Formula; Symmetry; Method; Predicted band gap [eV]
BiIn2O3F3; P2/c; ML-HSE06; 3.49
Cs2Rb5Tl2GaPd2F16; P21; ML-HSE06; 3.49
Cu8SeO2; C2/m; ML-HSE06; 0.00
HfMo2O8; C2/c; ML-DD-r2SCANH with spin-orbit coupling; 5.19
Ti2Ge3Te4; I4/mmm; ML-HSE06; 0.00
BaLu2S4; Cmcm; ML-HSE06; 2.17
Y2AlN3; C2/c; ML-DD-r2SCANH with spin-orbit coupling; 3.32
Mg2CdCa2S5; I-4m2; ML-DD-RSH-CAM with spin-orbit coupling; 4.11